CuAu (101)/LaPO4 (001) was studied in ML-r²SCAN+rVV10 (remark: this method failed a lab check), where its work of separation equals 0.66 J/m². Within ML-r²SCAN+rVV10, a film of α-SnWO4 (110) on cubic CdS (111)A, lattice match 2 (remark: this method failed a lab check) is found to have a work of separation of 0.60 J/m². Within ML-r²SCAN+rVV10, P-3m1 CaZn2As2(0001) on P42/nmc HfO2(100) (remark: this method failed a lab check) is found to have a work of separation of 1.04 J/m². Within ML-r2SCAN, Ti4TaB6 (titanium tantalum boride) (Amm2) is found to have a plasma frequency of 4.07 eV. a TaCr2 contact to AlGaAs2 (110) was studied in ML-r²SCAN with HSE06 band edges (remark: this method failed a lab check), where its electron barrier equals 0.76 eV. Within ML-r2SCAN, the In3Sn/a-HfO2 interface (remark: a learned potential made the glass; this method failed a lab check) is found to have an effective work function of 4.03 eV. Al incorporated on the Ti sublattice in Ti(SeO3)2 (P21/c) was studied in ML-r²SCAN with HSE06 band edges (remark: further charges may be stable), where its transition level above valence band (0/-1) equals 0.97 eV. The dilute limit of As doping in aluminium (I4/mmm) was studied in ML-r2SCAN, where its heat of solution from its element equals 0.66 eV. The (100) face of Ca3CdTe4 (calcium cadmium telluride) (P-43m) was studied in ML-RPBE, where its adsorption energy of O by RPBE equals 0.94 eV. orthorhombic La2TiO5 (001) on top of SiO2 (100) [P41212] was studied in ML-r²SCAN+rVV10 with HSE06 band edges, where its valence offset (film less substrate) equals 1.14 eV. the Al0.75Ga0.25As0.4375P0.5625/In0.625Ga0.375As0.9375P0.0625 interface, (001) orientation, at the in-plane lattice constant of InP was studied in ML-HSE06 + spin-orbit coupling (remark: this method failed a lab check), where its electron barrier from the first layer into the second equals -0.50 eV. Ca2Be2Zn2As2PN (C2/m) was studied in ML-r2SCAN (remark: without LO-TO splitting), where its top optical phonon equals 758 cm-1. Within ML-r2SCAN, Ti2Sr3O10 (Cmmm) is found to have an electronic permittivity by r2SCAN of 4.18. Within ML-r2SCAN, Sc2V6SnPtO22 (P21/m) is found to have a shear modulus of 36.3 GPa. RbSr2ClO6 (R-3) was studied in ML-HSE06, where its predicted band gap equals 4.82 eV. the K0.5Ag0.5Ta0.5Nb0.5O3/LaGaO3 interface, (001) orientation, at the in-plane lattice constant of SrSnO3 was studied in an ML model of a dielectric-dependent hybrid + spin-orbit coupling (remark: this method failed a lab check), where its electron barrier from the first layer into the second equals 2.03 eV.